Formula & Space group & Method & Electronic contribution to the dielectric constant \\
\hline
Ba$_3$F$_{24}$In$_6$Rh$_2$Ti & C2/c & ML-HSE06 hybrid DFT & 3.19 \\